Estimates for ideal, clean interfaces

crystal, theory, remark, interfacial work of separation [J m-2]
I4/mmm TiAl3(001) on Cmcm NbB(111), surrogate r2SCAN+rVV10, -, 4.2
I4/mmm Gd2BiO2(103) on Pnnm NiSb2(010), surrogate r2SCAN+rVV10, -, 0.87
Pd2Si(0001) with a SmRh(111) overlayer, surrogate r2SCAN+rVV10, -, 3.13
I4/mmm VNi3(001) on Pm-3n Mo3Ga(100), surrogate r2SCAN+rVV10, -, 5.28
Fd-3m LiGa(111) on C2/m NiPS3(001), surrogate r2SCAN+rVV10, this method failed a lab check: work of separation, 0.66
MoB2(01-12) with a Ta2Se(001) overlayer, surrogate r2SCAN+rVV10, -, 1.17
Ta4AlC3(0001) with a BaNbO3(100) overlayer, surrogate r2SCAN+rVV10, -, 2.61
MoGe2(001) with a Zr5Te6(10-10) overlayer, surrogate r2SCAN+rVV10, -, 2.16
NaYS2(0001) with a K2PdCl4(100) overlayer, surrogate r2SCAN+rVV10, -, 0.72
ZnCl2(010) with a CuRhO2(01-12) overlayer, surrogate r2SCAN+rVV10, -, 0.98
AlPO4(0001) with a Nd(0001) overlayer, surrogate r2SCAN+rVV10, this method failed a lab check: work of separation, 2.03
Pb(111) with an YB4(110) overlayer, surrogate r2SCAN+rVV10, -, 1.82
VS4(11-1) with a PdHg(111) overlayer, surrogate r2SCAN+rVV10, this method failed a lab check: work of separation, 0.88
tetragonal GeO2(110) with a Fe(111) overlayer, surrogate r2SCAN+rVV10, this method failed a lab check: work of separation, 1.5
Pnma Sb2Se3(100) on F-43m ZnSe(110), surrogate r2SCAN+rVV10, -, 0.3
Ba2ZnBi2(010) with a Fe(110) overlayer, surrogate r2SCAN+rVV10, this method failed a lab check: work of separation, 1.51
P63/mmc Ti2AlC(0001) on R3m NiS(11-20), surrogate r2SCAN+rVV10, -, 4.01
HfB2(10-11) with a FePd(101) overlayer, surrogate r2SCAN+rVV10, -, 4.09
P63/mmc Nb2GaC(0001) on Fm-3m Ir(100), surrogate r2SCAN+rVV10, -, 6.97
R-3m RbLaO2(10-14) on Fm-3m KF(100), surrogate r2SCAN+rVV10, -, 0.74
LiTl(110) with a CuAl2(110) overlayer, surrogate r2SCAN+rVV10, -, 1.44
ErAuSn(110) with a Ti(10-10) overlayer, surrogate r2SCAN+rVV10, this method failed a lab check: work of separation, 3.15
Cu3NbSe4(100) with a NbC(100) overlayer, surrogate r2SCAN+rVV10, this method failed a lab check: work of separation, 1.02
P63/mcm Hf5Si3(10-10) on Cmc21 HfGeTe4(010), surrogate r2SCAN+rVV10, this method failed a lab check: work of separation, 1.71
Im-3m Nb(110) on I41md NbP(001), surrogate r2SCAN+rVV10, -, 4.64
Cu15Si4(110) with an Os(10-11) overlayer, surrogate r2SCAN+rVV10, -, 4.79
Ag2BaGeS4(100) with a Mo(110) overlayer, surrogate r2SCAN+rVV10, this method failed a lab check: work of separation, 2.33
BaAu2P4(001) with a hexagonal MoS2(0001) overlayer, surrogate r2SCAN+rVV10, -, 0.31
TbHg(110) with a Ti3Al(10-10) overlayer, surrogate r2SCAN+rVV10, -, 2.94
NiGe(001) with a NdGa2(0001) overlayer, surrogate r2SCAN+rVV10, -, 2.66
R-3m Bi(01-15) on Im-3m W(110), surrogate r2SCAN+rVV10, -, 2.38
β-Co(100) with a Ni3Sn4(100) overlayer, surrogate r2SCAN+rVV10, -, 3.18